crystal	symmetry	system	functional	remark	result
Cu3Zn2	Fdd2, no. 43	-	ML-r2SCAN	-	bulk modulus 138 GPa
RhBi3Se6	R3, no. 146	-	ML-HSE06	-	estimated band gap 0.94 eV
scandium	P6_3/mmc, no. 194	dilute solid solution of selenium	ML-r2SCAN	-	heat of solution from its element -2.01 eV
In17.4W7.6La6.2Sn3.5O65.3 glass	-	-	ML-r2SCAN+rVV10	a learned potential made the glass	formation energy -2.27 eV/atom
Zr4PtAl	P3m1, no. 156	-	ML-PBEsol	-	bulk modulus 120 GPa
Cd4ZnSe5	I-4, no. 82	interstitial Zn, in the growth regime where the defect forms most readily	ML-r2SCAN+rVV10 with HSE06 band edges	further charges may be stable	formation energy with Fermi level in mid gap 0.74 eV
Pr2Ti3Cu2Si5(0001) surface	P-3m1, no. 164	-	ML-r2SCAN+rVV10	-	work function 2.74 eV
Cs2PbHf2O6(213) surface	I4/mmm, no. 139	-	ML-r2SCAN	-	ionization potential 3.96 eV
Y6Lu3Zr6AlO27(011) surface	C2, no. 5	-	ML-r2SCAN	-	ionization potential 6.17 eV
In0.875Ga0.125As/In0.125Al0.1875Ga0.6875As on InP(001)	-	-	ML-HSE06 with spin–orbit coupling	this method failed a lab check	electron barrier from the first layer into the second 0.46 eV
CuRe2Ni4O12	P321	-	ML-HSE06	-	electronic permittivity 4.61
Ge7SnTe8	Fm-3m, no. 225	neutral vacant Sn site, tin chemical potential at its upper limit	ML-r2SCAN+rVV10	-	formation energy -0.11 eV
Cu(111) on CaTiO3(001) (orthorhombic perovskite structure)	-	-	ML-r2SCAN+rVV10 with HSE06 band edges	-	electron barrier 0.26 eV
Au (111) coating on B-type pentoxide-structured Ta2O5 (110)	-	-	ML-r2SCAN+rVV10 with HSE06 band edges	-	electron barrier 2.71 eV
Mn2GaC(11-20) surface	R3m, no. 160	-	ML-RPBE	-	adsorption energy of H by RPBE -0.27 eV
La3AuC(110) surface	Pm-3m, no. 221	-	ML-r2SCAN+rVV10	-	work function 2.42 eV
LaYS3	R-3m	-	ML-r2SCAN	-	electronic permittivity by r2SCAN 5.68
titanium	P6_3/mmc, no. 194	dilute solid solution of molybdenum	ML-r2SCAN	-	heat of solution from its element 0.59 eV
Si25.1Y13.5O43.6N17.8 glass	-	-	an ML model of a learned potential	-	density 3.63 g/cm³
Ta8PdCu	R-3m, no. 166	neutral vacant Ta site, tantalum chemical potential at its upper limit	ML-r2SCAN	-	formation energy 2.51 eV
Ba25Sn4Ge6Sb5	P-3m1, no. 164	-	ML-r2SCAN	-	plasma frequency 0.57 eV
Rb4RuO5	C2, no. 5	-	ML-HSE06	-	estimated band gap 2.42 eV
TiCuSi(100) surface	Pnma, no. 62	-	ML-r2SCAN	-	surface energy 2.26 J/m2
Ba12Sr8RhO20	I-42m, no. 121	-	ML-r2SCAN	-	estimated band gap 0.75 eV
LaMoSbO6(111) surface	P-42_1m, no. 113	-	ML-r2SCAN	-	ionization potential 6.22 eV
ScCu/AlN (000-1) metal-semiconductor junction	-	-	ML-r2SCAN	-	interface energy 1.19 J/m²
Ir2FeTi3Sb2(112) surface	P-4m2, no. 115	-	ML-r2SCAN	-	work function 4.08 eV
germanium-phosphorus-sulfur glass (27 at.% Ge, 3 at.% P and 70 at.% S)	-	-	ML-r2SCAN with HSE06's shift	a learned potential made the glass; this method failed a lab check	estimated Tauc gap 2.40 eV
U2B3N(20-21) surface	P6/mmm, no. 191	-	ML-PBEsol	-	work function 3.12 eV
SrRhCd(011) surface	P2_1/c, no. 14	-	ML-RPBE	-	adsorption energy of H by RPBE -0.52 eV
Cu3Au (111) coating on fluorite-structured BaF2 (111)	-	-	ML-r2SCAN+rVV10 with HSE06 band edges	-	electron barrier 3.69 eV
gallium(II) sulfide	P-6m2, no. 187	P substituting for S	ML-DD-RSH-CAM	further charges may be stable	transition level above valence band (0/-1) 0.77 eV